Approximate values: calculated results with some random noise added.

According to approximate DFT-HSE06, the (+2/0) defect level below the bottom of the conduction band for a nearest-neighbor S_{C}–Oᵢ pair in 4H-SiC (remark: S_C–O_i(+2) is lower with its parts further apart) equals 1.50 eV.
Property: (+2/0) defect level below the bottom of the conduction band; system: a nearest-neighbor Ge_{Al}–Hᵢ pair in 2H-AlN; approximate DFT-HSE06 value: 3.01 eV.
Entry for a nearest-neighbor Sb_{Sn}–Ta_{Sn} pair in cassiterite (SnO₂) (remark: at or just beyond a band edge in HSE06): approximate DFT-HSE06 (+2/0) defect level below the bottom of the conduction band = about -0.43 eV.
Q: What is the approximate DFT-HSE06 (+1/−1) defect level below the bottom of the conduction band for a nearest-neighbor Mg_{Ti}–Nb_{Ti} pair in anatase TiO₂ (I4₁/amd) (remark: the host may rearrange around Mg_Ti–Nb_Ti(+1))? A: 2.6 eV.
Based on approximate DFT-HSE06, the (0/−2) defect level below the bottom of the conduction band for Si on Hf's site next to interstitial O in HfZrO4 (Pc, an ordered alloy) is estimated at 3.36 eV.
According to approximate DFT-HSE06, the (+1/0) defect level below the bottom of the conduction band for a nearest-neighbor Al_{Zr}–Hᵢ pair in monoclinic ZrO₂ equals 4.38 eV.
The entry for a nearest-neighbor Ca_{Hf}–S_{O} pair in monoclinic HfO₂ (remark: Ca_Hf–S_O(+4) may not be converged) records the approximate DFT-HSE06 (+4/+2) defect level below the bottom of the conduction band as 4.28 eV.
Based on approximate DFT-HSE06, the (+2/0) defect level below the bottom of the conduction band for Sr on Hf's site next to a vacancy of O in HfO2 (Pca21) (remark: the host may rearrange around Sr_Hf–v_O(+2)) is estimated at 5.4 eV.
Question: For a nearest-neighbor Mg_{Zn}–N_{O} pair in ZnGaInO₄ (P2/m, ordered alloy structure), what is the (0/−1) defect level below the bottom of the conduction band in approximate DFT-HSE06? Answer: about 0.99 eV.
Within approximate DFT-HSE06, the (+2/+1) defect level below the bottom of the conduction band for a nearest-neighbor Oᵢ–Oᵢ pair in bixbyite In₂O₃ comes to about 2.1 eV.
Here the (+1/0) defect level below the bottom of the conduction band for a nearest-neighbor Cᵢ–Hᵢ pair in diamond cubic Si is given by approximate DFT-HSE06 as 0.51 eV.
Entry for a nearest-neighbor Mg_{B}–V_{B} pair in h-BN (P6₃/mmc) (remark: Mg_B–v_B(-1) has rearranged away from the named sites; Mg_B–v_B(-2) may not be converged; Mg_B–v_B can rearrange into a lower defect): approximate DFT-HSE06 (−1/−2) defect level below the bottom of the conduction band = 2.64 eV.
The approximate DFT-HSE06 (−1/−3) defect level below the bottom of the conduction band for a nearest-neighbor Cl_{O}–V_{Zr} pair in monoclinic ZrO₂ (P2₁/c) (remark: Cl_O–v_Zr can rearrange into a lower defect) is 3.13 eV.
In this work, the (0/−1) defect level below the bottom of the conduction band for a nearest-neighbor Ge_{Si}–Cᵢ pair in 4H-SiC at the approximate DFT-HSE06 level is about 0.93 eV.
Going by approximate DFT-HSE06, the (+1/0) defect level below the bottom of the conduction band for a nearest-neighbor C_{O}–N_{O} pair in alpha-Al₂O₃ (R3̄c) should be about 4.86 eV.
Result for a nearest-neighbor B_{Si}–Hᵢ pair in 4H-SiC (remark: at or just beyond a band edge in HSE06), approximate DFT-HSE06 level, (−1/−2) defect level below the bottom of the conduction band: about -0.17 eV.
The value we adopt for the approximate DFT-HSE06 (+1/0) defect level below the bottom of the conduction band of a nearest-neighbor N_{O}–Cuᵢ pair in monoclinic HfO₂ (P2₁/c) is about 3.34 eV.
Q: What is the approximate DFT-HSE06 (0/−1) defect level below the bottom of the conduction band for a nearest-neighbor Ga_{Si}–N_{O} pair in α-quartz SiO₂ (P3₂21)? A: 4.86 eV.
